Estimates, from a fitted model

ML-estimated formation enthalpy [eV/atom]:
Al0.1Ga1.9O3 | -2.3
CoAl3 | -0.40
TaNi2Pb | -0.11
Zr3Ga2S4O5 | -2.4
RbCs2LaCl6 | -2.4
LaCu4Au | -0.28
Cu2PdBr6 | -0.47
orthorhombic KLiF2 (Fddd) | -3.1
GdSi3RhO9 | -2.9
Sr4MoSe3O15 | -2.1
SnPd2Pt | -0.56
Er3Ga7 | -0.60
CoCl3 | -0.9
BeMoO4 | -2.3
PbGa2Cu | -0.05
LaFe2 | 0.00
CaZrTa2O8 | -3.4
CsCoO | -1.1
Nb3Ga0.39Sn0.61 | -0.19
Tb6Sc3Si2BrO17 | -3.7
NbNS | -1.1
Hf2Fe3F14 | -3.3
CoIn | -0.03
B1.8Nb0.916O0.2 | -0.9
Cs2ReBr6 | -1.3
Fe1.07Se0.7Te0.3 | -0.29
CsNLi2 | -0.24
GeSc3 | -0.67
Bi2Pd2O7 | -0.9
SrCrPt2S8 | -0.73
K2NaLaCl6 | -2.4